## FLuO3Th [R-3m, rhombohedral]
ML-r2SCAN results
high-frequency dielectric constant: 3.93

## P14Pa2Ru5Si8 [C2/c, monoclinic]
ML-r2SCAN results
high-frequency dielectric constant: 20.5